Learned estimates of DFT results (not simulated directly)

- O₈Se₃Ti in Ia3̄: ML-HSE06 electronic part of the relative permittivity (ε_el) 4.16
- Zn4PtO6 in R-3c: ML-r²SCAN r2SCAN electronic dielectric constant 5.33
- CrLaNiO₆ in P3̄1c: ML-HSE06 electronic part of the relative permittivity (ε_el) 6.55
- Be₂F₈Sn in Pbam: ML-HSE06 electronic part of the relative permittivity (ε_el) 1.92